Estimated by a model fitted to DFT

ML-DFT-r2SCAN run on InP (space group F-43m), vanadium migration by the interstitial mechanism, zinc-blende, charge +5 finished: migration barrier = 2.24 eV
ML-DFT-HSE06 run on zinc-blende ZnS, Cl(i) diffusion, triply positive finished: migration barrier = 1.39 eV
ML-estimated DFT-r2SCAN run on 4H-SiC, In(i) diffusion, singly positive finished: migration barrier = 2.21 eV
surrogate DFT-r2SCAN run on α-quartz GeO2, H(i) diffusion, singly negative finished: migration barrier = 0.65 eV
ML-estimated DFT-r2SCAN run on tetragonal ZrO2, diffusion of the Ga(O)-Va(O) complex, singly negative finished: migration barrier = 2.92 eV
ML-DFT-r2SCAN run on ZnSe (space group F-43m), P migration by the interstitial mechanism, zinc-blende, charge +1 finished: migration barrier = 0.73 eV
ML-DFT-HSE06 run on polar orthorhombic HfO2, Ag(i) diffusion, doubly positive finished: migration barrier = 1.83 eV
ML-estimated DFT-r2SCAN run on zinc-blende GaAs, diffusion of the S(As)-Va(As) complex, net charge 0 finished: migration barrier = 2.47 eV
surrogate DFT-r2SCAN run on bixbyite In2O3, Y(i) diffusion, triply positive finished: migration barrier = 1.71 eV